# Learned estimates of DFT results for real and hypothetical materials (not first-principles results)

ErTiO2 in R-3m, O vacancy hopping, path: the easiest by ML-r2SCAN+U on a learned potential's paths → migration barrier E_m 2.20 eV
HoSbTe3 in R-3m, Sb vacancy hopping, ion charge: 2, path: the easiest by ML-r2SCAN+rVV10 on a learned potential's paths → migration barrier E_m 1.49 eV
Gd3InO6 in R-3, O vacancy hopping, ion charge: -2, path: the easiest by ML-HSE06 on a learned potential's paths → migration barrier E_m 0.86 eV
MgRhZn in C2/m, Mg vacancy hopping, path: the easiest by ML-r2SCAN on a learned potential's paths → migration barrier E_m 0.92 eV
La3Th2O8Cl in C2/c, Cl vacancy hopping, ion charge: -1, path: the easiest by ML-r2SCAN on a learned potential's paths → migration barrier E_m 1.19 eV
Gd2Si2O7 in C2/m, Gd migration by the vacancy mechanism, charge: 3, path: the easiest by ML-r2SCAN on a learned potential's paths → migration barrier E_m 1.78 eV
Ti6InCuHN3 in P-6m2, N vacancy hopping, path: the easiest by ML-r2SCAN on a learned potential's paths → migration barrier E_m 3.11 eV
KC6O3NH2Br2 in P-1, K hopping between interstitial positions, ion charge: 1, path: the easiest by ML-HSE06 on a learned potential's paths → migration barrier E_m 0.40 eV